# ML estimates for materials that may not exist (not simulated directly)

Formula	Theory	Interfacial energy σ [J m-2]
HfNi2Si2 on GaSb(110)	ML-DFT-r2SCAN	1.17
Zr3Ir/Ga2AsSb(001) Schottky junction	ML-DFT-r2SCAN	-0.41
Y3Ge5/CdZnTe2(001) Schottky junction	ML-DFT-r2SCAN	-0.25
Ta2AlC/CdZnTe2(110) Schottky junction	ML-DFT-r2SCAN	0.90
ScB12/ZnO(000-1) Schottky junction	ML-DFT-r2SCAN	-1.78
PdTe on InGaAs2(110)	ML-DFT-r2SCAN	0.49
NiBi2/Ga2AsSb(001) Schottky junction	ML-DFT-r2SCAN	0.44
GdSi2/4H-SiC(000-1) Schottky junction	ML-DFT-r2SCAN	1.50
Ti5Sn3 on Ga2AsSb(110)	ML-DFT-r2SCAN	0.08
Ni2In3 on 4H-SiC(0001)	ML-DFT-r2SCAN	1.72
Au3Cu on H-terminated diamond(110)	ML-DFT-r2SCAN	-0.12
LaPd3/ZnO(10-10) Schottky junction	ML-DFT-r2SCAN	-0.77
WGe2/4H-SiC(000-1) Schottky junction	ML-DFT-r2SCAN	2.06
Mg2Cu/GaAs(110) Schottky junction	ML-DFT-r2SCAN	0.31
NbIr3/InAs(110) Schottky junction	ML-DFT-r2SCAN	1.36
NbO/β-Ga2O3(100) Schottky junction	ML-DFT-r2SCAN	-2.44
ZrNi2Ga/InAs(110) Schottky junction	ML-DFT-r2SCAN	0.30
ZrAg/InP(001) Schottky junction	ML-DFT-r2SCAN	-1.11
LaGa2/diamond(110) Schottky junction	ML-DFT-r2SCAN	4.02
NiB/diamond(111) Schottky junction	ML-DFT-r2SCAN	3.20
RhSn2 on SiGe(001)	ML-DFT-r2SCAN	0.74
VCoSi/3C-SiC(110) Schottky junction	ML-DFT-r2SCAN	2.88
WRh3 on InGaAs2(110)	ML-DFT-r2SCAN	0.70
ZrNi3/ZnS(001) Schottky junction	ML-DFT-r2SCAN	0.52